Estimates, from a fitted model

# ML-estimated volume per atom V₀ [Å³]; ML-estimated formation enthalpy [eV/atom]; ML-estimated Debye temperature [K]; ML-estimated total thermal conductivity [W/(m K)]
NdBi5BrO11: 16.69, -1.46, 240, 0.84
Ta5In4Pt2: 18.84, -0.26, 250, 11.2
PrTaAsO: 18.14, -1.99, 280, 4.10
NaCuSn: 21.6, -0.13, 250, 29.6
NaV4Zn3O12: 10.64, -2.31, 560, 2.39
Gd2Te2PbS2O14: 14.17, -2.08, 290, 1.23
SrSi2Au [Cmcm, No. 63]: 21.1, -0.50, 310, 16.3
ScCo2B2C: 9.81, -0.51, 580, 29.0
TbGaSe3: 25.1, -1.45, 230, 1.02
HfIrSb: 20.3, -1.02, 270, 7.5
Na3CaC2BrO6: 14.31, -2.14, 370, 1.31
AlAgHg2Te4: 31.3, -0.29, 150, 0.71
Al5H8C3: 10.19, -0.16, 670, 11.2
Rb2WSe4: 34.0, -0.90, 120, 0.84
KH2SNO3: 12.55, -1.24, 310, 1.03
Er3Ga7B2: 17.17, -0.53, 300, 23.2
Bi2(SO4)(SiO3)2: 13.18, -2.07, 370, 1.66
CuB5As4H5: 13.37, 0.02, 330, 6.7
NbB12: 7.60, -0.19, 990, 49.1
KC3O4B5: 11.70, -1.56, 580, 14.3
LaNPtSi: 17.13, -1.21, 320, 10.1
K10Mn2Sb4S13 [I-43m, No. 217]: 28.6, -1.07, 190, 0.82
SmGeAsS: 22.4, -1.21, 280, 2.14
AuSiSm: 20.7, -0.85, 280, 10.4
Cs3GaB4O9: 16.23, -2.53, 260, 1.72
Si5H7N9: 10.29, -0.82, 610, 11.1
TaGd4ClO8: 14.42, -3.58, 370, 1.28
LuIn2: 24.1, -0.49, 200, 22.0
Cs4CaGa6H24: 17.11, -0.23, 190, 1.48
B2Co3Ti: 9.60, -0.55, 730, 41.6
K2Cd2Se3O12: 15.33, -1.27, 280, 1.73
SrCa2Si3O9 [P-1]: 12.95, -3.40, 540, 2.28